Estimates for ideal, clean interfaces

At the ML-r²SCAN+rVV10 level, LaMg2(110) [Fd-3m] deposited on VTc(110) [Pm-3m] shows a work of separation of 3 J/m².